ML-r2SCAN+rVV10 gives the (100) facet of Ca$_{3}$GaSb$_{3}$ [Pnma] (from the bulk band edges) an E$_{vac}$ − E$_{VBM}$ of 3.51 eV.